# Values estimated by a neural network for real and hypothetical materials

Cu₆Ti₁₀Ge₃S₂₈ [R3c] / ML-r2SCAN+rVV10 / crystal density: 3.8 g cm⁻³